Neural-network predictions for materials that may not exist (not calculations):

ML-r2SCAN+rVV10 run on bilayer CoTe (remark: this method failed a lab check) finished: work of adhesion = 0.368 J m⁻²